Rough figures, taken from calculations and perturbed at random

Task: estimate the approximate HSE06 result for the C_As-Ga_As complex in zinc-blende GaAs.
Answer: reaction energy gain for C_As(-1) + Ga_As(-1) → C_As–Ga_As(-2) -0.47 eV

Q: What does approximate HSE06 give for one In atom in place of a host Ga atom and the F_N substitutional defect side by side in wurtzite GaN (P63mc)?
A: The thermodynamic charge transition level (+2/0) from the valence band is 2.56 eV.

Q: What does approximate HSE06 give for interstitial F adjacent to the Sc_Zr substitutional defect in m-ZrO2 (remark: Sc_Zr–F_i(0) can rearrange into a lower defect; the host may rearrange around Sc_Zr–F_i(0); Sc_Zr–F_i can rearrange into a lower defect)?
A: The charge transition level (0/-2) below the conduction band minimum is 4.03 eV.

Task: estimate the approximate HSE06 result for Co migration by the interstitial mechanism in GeO2 (P42/mnm) (rutile, charge +2, unpaired electrons: 1) (remark: By the program's test, r2SCAN's top is a crossing of two electronic states, and not a smooth saddle; If the spin changes on the way, to 3 unpaired electrons, the barrier in r2SCAN could be as low as 0.66 eV; If the spin changes on the way, to 3 unpaired electrons, the barrier in HSE06 could be as low as 0.41 eV).
Answer: migration barrier (along [0 0 1]) 1.21 eV

Q: What does approximate r2SCAN give for interstitial As in charge state -1 in La2O3 (hexagonal) (remark: The lowest form's or the saddle's largest moves, in the smaller cell and then in HSE06, add up to over 0.8 Å, so HSE06's value is less sure)?
A: The diffusion barrier (within the (0 0 1) plane) is 0.88 eV.

Q: What does approximate HSE06 give for migration of interstitial sodium in ZnTe (F-43m) (zinc-blende, charge +1)?
A: The migration barrier (in all three dimensions) is 1.05 eV.

Q: What does approximate HSE06 give for a nearest-neighbor pair of a titanium atom occupying an indium site and carbon at an oxygen site in bixbyite In2O3?
A: The transition level above valence band (+2/+1) is 2.42 eV.

Q: What does approximate r2SCAN give for the +1 state of interstitially diffusing Fe in bulk hexagonal BN (unpaired electrons: 3)?
A: The migration barrier (within the (0 0 1) plane) is 0.53 eV.

Task: estimate the approximate r2SCAN result for diffusing Fe interstitials carrying total charge +3 in θ-Al2O3 (unpaired electrons: 5).
Answer: migration barrier (along [0 1 0]) 0.12 eV

Task: estimate the approximate HSE06 result for the nearest-neighbour configuration of F on the O sublattice and a single Hf vacancy in hafnon, HfSiO4 (remark: the host may rearrange around F_O–v_Hf(+1)).
Answer: +1/-1 charge-state transition energy above the VBM 2.02 eV

Q: What does approximate HSE06 give for F on O's site next to F on O's site in cubic Y2O3?
A: The thermodynamic +2/0 level above the valence band is 4.81 eV.

Q: What does approximate r2SCAN give for vacancy-mediated Sn diffusion in Au (Fm-3m) (fcc, on Au's site, paired with a vacancy of Au)?
A: The long-range migration barrier (in all three dimensions) is 0.27 eV.